{"compound": "CsNaO3RbTm", "space_group": "C2, No. 5", "method": "ML-r2SCAN shifted to the HSE06 gap", "Abbe value": 32}
{"compound": "AtLaNa2O6", "space_group": "R-3, No. 148", "method": "ML-r2SCAN shifted to the HSE06 gap", "Abbe value": 14}